crystal & space group & functional & cohesive energy [eV/atom] \\
\hline
C6H14F4O8S2 & Cc & ML-r²SCAN+rVV10 & 4.2 \\
Ag$_6$Ge$_9$P$_2$Sr$_3$ & P$\bar{4}$, #81 & ML-r²SCAN & 3.5 \\
Cu$_2$Li$_2$Pd$_3$ & C2/m, #12 & ML-r²SCAN & 3.6 \\
La$_5$P$_3$Te$_3$ & Pmm2, #25 & ML-r²SCAN+rVV10 & 5.4 \\
TaNi2Pt & Cmcm & ML-r²SCAN & 6.2 \\
InK$_2$S$_4$Y & R$\bar{3}$m, #166 & ML-r²SCAN+rVV10 & 4.3 \\
CFNSb & R3m, #160 & ML-r²SCAN & 4.5 \\
GaGeCN & P1 & ML-r²SCAN & 4.9 \\
Na3Mn3Ni9AgO4 & Pm & ML-r²SCAN & 4.1 \\
BS$_2$ & P2$_1$/c, #14 & ML-r²SCAN & 4.5 \\
Am$_3$Cs$_6$O$_{21}$P$_2$V$_4$ & Cm, #8 & ML-r²SCAN & 5.4 \\
HfO$_{24}$Ti$_{11}$ & Cm, #8 & ML-r²SCAN & 6.9 \\
IrPtRhY$_3$Zn$_3$ & P$\bar{6}$, #174 & ML-r²SCAN & 4.7 \\
Pd2Pb6N & P21/c & ML-r²SCAN & 3.3 \\
Ba6Cu7Ni3Pd8 & Cmmm & ML-r²SCAN+rVV10 & 4.1 \\
Al$_3$In$_5$Sr$_2$ & Cmc2$_1$, #36 & ML-r²SCAN & 2.9 \\